README: all listed values are machine-learned estimates of what the stated method would give and should not be cited as calculations or measurements. Some random noise has been added.

Our ML-HSE06 estimate of the interstitial trapping energy for S at an interstitial site held at a vacancy with one B on neighbouring lattice sites in Si (remark: all defects neutral) is about 5.47 eV.
Q: What is the ML-HSE06 total association energy (energy released when the vacancy and all dopants come together, all species neutral) for the vacancy-dopant cluster TeZnV in germanium? A: 3.3 eV.
The total association energy (energy released when the vacancy and all dopants come together, all species neutral) obtained with ML-HSE06 for the dopant-decorated vacancy Be4V in Ge is 2.5 eV.
Based on ML-HSE06, the binding energy (energy released when two neutral defects form a neutral pair) for a defect pair in SiGe, ordered as zinc blende (the real alloy is random) with a single Zn interstitial next to Ni on the Ge sublattice is estimated at about 1.77 eV.
